Predictions of a model fitted to DFT for real and hypothetical materials:

ML-r2SCAN predicts that the (101) ZrTi2Te4 surface in C2/m, No. 12 has a workfunction of 4.24 eV.